Estimates for ideal, clean interfaces

| compound | theory | remark | work of separation [J/m²] |
|---|---|---|---|
| Pm-3m MgAg(111) on R-3m Ba3Nb2O8(0001) | ML-estimated r2SCAN+rVV10 | this method failed a lab check: work of separation | 0.39 |
| zircon-type CaCrO4(110) covered by cubic YIr2(111) | ML-estimated r2SCAN+rVV10 | this method failed a lab check: work of separation | 1.97 |
| Fm-3m Au(110) on I41/amd YVO4(110) | ML-estimated r2SCAN+rVV10 | this method failed a lab check: work of separation | 0.69 |
| orthorhombic Ca2Si(011) covered by cubic ScSb(100) | ML-estimated r2SCAN+rVV10 | this method failed a lab check: work of separation | 0.93 |
| TiSi2(010) (Cmcm) covered by tetragonal TaAs(103) | ML-estimated r2SCAN+rVV10 | - | 2.59 |
| orthorhombic PtSi(100) covered by cubic Fe(111) | ML-estimated r2SCAN+rVV10 | - | 4.3 |
| cubic ZnSe(110) covered by hexagonal Mg(10-11) | ML-estimated r2SCAN+rVV10 | this method failed a lab check: work of separation | 0.92 |
| CaFe2O4-type SrY2O4(001) covered by hexagonal PtSn(10-10) | ML-estimated r2SCAN+rVV10 | this method failed a lab check: work of separation | 1 |
| Rh(001) on SnO2(100) (rutile structure) | ML-estimated r2SCAN+rVV10 | this method failed a lab check: a work of adhesion's change between two substrates | 2.1 |
| hexagonal CuS(0001) covered by CsCl-type YbPd(110) | ML-estimated r2SCAN+rVV10 | - | 2.47 |
| R-3m Ti8C5(0001) on P63/mmc InSe(0001) | ML-estimated r2SCAN+rVV10 | this method failed a lab check: work of separation | 2.55 |
| cubic antiperovskite Na3OCl(100) covered by α-V3S(110) | ML-estimated r2SCAN+rVV10 | this method failed a lab check: work of separation | 1.79 |
| Cmcm TaB(001) on Pmn21 WTe2(001) | ML-estimated r2SCAN+rVV10 | - | 1.27 |
| TiAl3-type NbGa3(112) covered by cubic LaZn(100) | ML-estimated r2SCAN+rVV10 | - | 2.51 |
| wurtz-stannite Cu2MgSiSe4(010) covered by orthorhombic AlGaN2(010) [wurtzite (10-10)] | ML-estimated r2SCAN+rVV10 | - | 0.68 |
| chalcopyrite CaGeN2(001) covered by hexagonal Hf5Al3N(10-10) | ML-estimated r2SCAN+rVV10 | this method failed a lab check: work of separation | 2.62 |